Properties predicted by machine learning for known or invented materials (not first-principles results).

[ML-r2SCAN with HSE06 band edges] film of HfC on AlN(10-10) (remark: this method failed a lab check): electron barrier = 2.6 eV
[ML-HSE06+D3] MgInSe2Cl [P21/m]: static permittivity = 10
[ML-r2SCAN+rVV10] bilayer CuSe (remark: this method failed a lab check): work of separation = 0.37 J/m²
[ML-r²SCAN] Ca3SiF2 [Cmcm] (remark: without LO-TO splitting): top optical phonon = 402 cm⁻¹
[ML-r2SCAN+rVV10] a-Zr0.57Hf0.36Al0.07O1.965 (remark: a learned potential made the glass): formation energy = -3.7 eV/atom
[an ML model of a learned potential] a-SiMgOxNy (Si:Mg = 71:29, O:N = 80:20): density = 2.6 g/cm³
[ML-r²SCAN] Ba in Al at 550 K: free energy of segregation to grain boundaries = -2.2 eV
[ML-r²SCAN] Na3HgAs3 [P2/m], T/K = 300: isotopically pure lattice thermal conductivity = 0.8 W/(m K)
[ML-r²SCAN] AcZrO2N [Pc]: bulk modulus = 169 GPa
[ML-HSE06] InHgSe4 [P21/c]: predicted band gap = 1.2 eV
[ML-r2SCAN+rVV10] a-Zr0.59Ti0.23Hf0.18O2 (remark: a learned potential made the glass): density = 5.9 g/cm³
[ML-r2SCAN+rVV10] interface between Na(110) and SrMoO3(110) (cubic perovskite structure) (remark: this method failed a lab check): work of separation = 1.1 J/m²
[ML-r2SCAN+rVV10 with HSE06 band edges] TaBO4(110) grown on Li2Te(111): valence offset (film less substrate) = -4.5 eV
[ML-r2SCAN+rVV10 with HSE06 band edges] 1L MoSSe (S side down)/TiN(110) (remark: this method failed a lab check): electron barrier = 0.3 eV
[ML-r²SCAN] Ca3BN3 [P4/mmm], neutral N vacancy, N-rich: defect formation energy = 2.9 eV
[ML-HSE06+SOC] InAs0.875P0.125/In0.25Al0.75Sb heterostructure, (001) orientation, at the in-plane lattice constant of InP (remark: this method failed a lab check): hole barrier from the first layer into the second = -0.6 eV